# Properties predicted by machine learning for materials that may not exist (not simulated directly)

Compound & Symmetry & System & Method & Vacuum work function [eV] \\
\hline
Mo3W10C13 & R-3m & (01-18) surface & ML-r2SCAN & 4.7 \\